β-Al0.75In0.25GaO3/β-Al1.25In0.5Ga0.25O3 on β-In0.25Ga1.75O3(001) by an ML model of a dielectric-dependent hybrid with spin–orbit coupling (remark: this method failed a lab check) → conduction-band edge of β-Al1.25In0.5Ga0.25O3 above that of β-Al0.75In0.25GaO3 0.05 eV
β-Al0.5In0.5GaO3/β-Al1.5In0.5O3 on β-AlIn0.5Ga0.5O3(−201) by an ML model of a dielectric-dependent hybrid with spin–orbit coupling (remark: this method failed a lab check) → conduction-band edge of β-Al1.5In0.5O3 above that of β-Al0.5In0.5GaO3 0.84 eV
β-Al1.5In0.25Ga0.25O3/β-Al0.75Ga1.25O3 on β-Al1.5Ga0.5O3(−201) by an ML model of a dielectric-dependent hybrid with spin–orbit coupling (remark: this method failed a lab check) → conduction-band edge of β-Al0.75Ga1.25O3 above that of β-Al1.5In0.25Ga0.25O3 -0.35 eV
Ba0.5Sr0.5Zr0.25Sn0.75O3–Ba0.5Ca0.5SnO3 heterointerface, strained to PbTiO3 (001) by an ML model of a dielectric-dependent hybrid with spin–orbit coupling (remark: this method failed a lab check) → conduction-band edge of Ba0.5Ca0.5SnO3 above that of Ba0.5Sr0.5Zr0.25Sn0.75O3 -1.23 eV
Ba0.5Sr0.5ZrO3–PbHfO3 heterointerface, strained to PbTiO3 (001) by an ML model of a dielectric-dependent hybrid with spin–orbit coupling (remark: this method failed a lab check) → conduction-band edge of PbHfO3 above that of Ba0.5Sr0.5ZrO3 -1.09 eV
Ba0.5Pb0.5Zr0.5Ge0.5O3–CaSnO3 heterointerface, strained to SrTi0.75Ge0.25O3 (001) by an ML model of a dielectric-dependent hybrid with spin–orbit coupling (remark: this method failed a lab check) → conduction-band edge of CaSnO3 above that of Ba0.5Pb0.5Zr0.5Ge0.5O3 -0.36 eV
β-AlGaO3/β-Al1.5Ga0.5O3 on β-Al1.25Ga0.75O3(010) by an ML model of a dielectric-dependent hybrid with spin–orbit coupling (remark: this method failed a lab check) → conduction-band edge of β-Al1.5Ga0.5O3 above that of β-AlGaO3 0.41 eV
LaAlO3–LaScO3 heterointerface, strained to AgNbO3 (001) by an ML model of a dielectric-dependent hybrid with spin–orbit coupling (remark: this method failed a lab check) → conduction-band edge of LaScO3 above that of LaAlO3 0.78 eV